Within ML-r2SCAN meta-GGA, SrMg<sub>2</sub>MoN<sub>4</sub> (#61) is found to have an effective mass of electrons of 2.37 m_0. SrRhF<sub>5</sub> (#15) was studied in ML-r2SCAN meta-GGA, where its effective mass of electrons equals 2.00 m_0. GaRhF<sub>4</sub> (#15) was studied in ML-r2SCAN+U, where its effective mass of electrons equals 1.94 m_0. Nb<sub>3</sub>SI<sub>3</sub>Cl<sub>4</sub> (#156) was studied in ML-r2SCAN+rVV10, where its effective mass of electrons equals 3.0 m_0. As<sub>17</sub>H<sub>20</sub>BrN (#4) was studied in ML-r2SCAN+rVV10, where its effective mass of electrons equals 2.59 m_0. Mn<sub>2</sub>SeCl<sub>2</sub> (#164) was studied in ML-r2SCAN+rVV10, where its effective mass of electrons equals 1.29 m_0. MnAu<sub>2</sub>F<sub>8</sub> (#14) was studied in ML-r2SCAN+U, where its effective mass of electrons equals 3.0 m_0. Within ML-r2SCAN+rVV10, ZrP<sub>2</sub>Te<sub>6</sub> (#43) is found to have an effective mass of electrons of 0.96 m_0. Within ML-r2SCAN+rVV10, Te<sub>16</sub>As<sub>7</sub>P (#4) is found to have an effective mass of electrons of 0.50 m_0. PtO2(NO2)(NO3) (P312) was studied in ML-r2SCAN+rVV10, where its effective mass of electrons equals 3.1 m_0. RaRu<sub>2</sub>O<sub>5</sub> (#8) was studied in ML-HSE06 with spin-orbit coupling where it matters, over all directions, where its effective mass of electrons equals 2.9 m_0. Ac<sub>2</sub>Mo<sub>4</sub>O<sub>15</sub> (#2) was studied in ML-r2SCAN meta-GGA, where its effective mass of electrons equals 12.1 m_0. C<sub>2</sub>Ag<sub>2</sub>O<sub>4</sub> (#61) was studied in ML-r2SCAN+rVV10, where its effective mass of electrons equals 2.8 m_0. NaNbTe₂ (P6̄m2) was studied in ML-r2SCAN+rVV10, where its effective mass of electrons equals 0.60 m_0. Within ML-r2SCAN+rVV10, K<sub>3</sub>Rb<sub>14</sub>Ra<sub>7</sub>Se<sub>3</sub>Cl<sub>29</sub> (#9) is found to have an effective mass of electrons of 6.2 m_0. Within ML-r2SCAN meta-GGA, Li<sub>9</sub>NSe<sub>3</sub> (#221) is found to have an effective mass of electrons of 0.38 m_0.